Neural-network predictions for known or invented materials (not calculations)

Calculations on the PbS(100) (Fm3̄m)/GaPO₄(0001) (P3₁21) interface, lattice match 2 with ML-r2SCAN+rVV10 with HSE06 band edges yield a valence offset (film less substrate) of 3.7 eV.
With ML-r2SCAN+rVV10 with HSE06 band edges, we obtain for the point defect Cl_S in AsFS (space group No. 11) (remark: further charges may be stable) a transition level above valence band (0/-1) of 2.3 eV.
With ML-r2SCAN+rVV10, we obtain for amorphous Si60Ti20Al10Ca10 oxide (remark: a learned potential made the glass) a Young's modulus of 70 GPa.
Calculations on Ca₂Hf₂N₅SbSr₃ (space group No. 6) with ML-r2SCAN meta-GGA yield an electronic permittivity of 7.0.